According to ML-r²SCAN with HSE06 band edges, C on N's site in SrMgP3O2N5 [P21/c] (remark: further charges may be stable) has a charge-state transition level (0/-) under the CBM of 3.48 eV.

At the ML-r²SCAN+U+rVV10 shifted to the HSE06 gap level, Rb₃Ca₆Mn₁₃S₃Cl₅₀ [P-1, No. 2] shows an ideal solar cell efficiency for a 0.5 μm thick absorber with direct absorption only of 18.4 %.